Estimates, from a fitted model

Table. ML-estimated elastic constant c12 [GPa].
Mn$_3$B$_2$(SiO$_4$)$_3$ is 94
lutetium iron sulfide (LuFeS$_3$) is 45.9
CsNaBr2 is 9.3
PbMg0.38Nb0.62O3 is 77
Mo$_{1.93}$Mn$_{1.07}$ intermetallic is 134
Fe$_{0.43}$Ni$_{0.57}$ intermetallic is 134
Fe$_{0.72}$Ni$_{0.28}$ intermetallic (Fm$\bar{3}$m) is 117
ytterbium cerium oxide (Yb$_{0.2}$Ce$_{1.8}$O$_3$) is 80
Fe$_{0.33}$Ni$_{0.67}$ intermetallic is 144
CrCoCa intermetallic is 33.0
SiW$_3$ (Pm$\bar{3}$n) is 167
lanthanum molybdenum oxide (La$_6$MoO$_{12}$) is 97
Fe0.51Pd0.49 (Fm-3m) is 92
Ta0.4W0.6 is 189
V$_{0.9}$Nb$_{0.1}$ intermetallic is 125
Te$_2$Sn is 25.4
CaNb2Sn2Pb3O13 is 71
YCo is 59
Sb$_2$Ba$_2$O$_7$ is 91
Sb$_{2.925}$Ca$_{0.081}$Mg$_{0.069}$Al$_{0.095}$Ga$_{1.805}$Si$_3$O$_{12}$ is 47.8
Co3Ge is 141
Cu0.94Au0.06 is 123
Ca3Rh3N4 is 85
In$_{1.34}$Pd$_{0.66}$ intermetallic is 68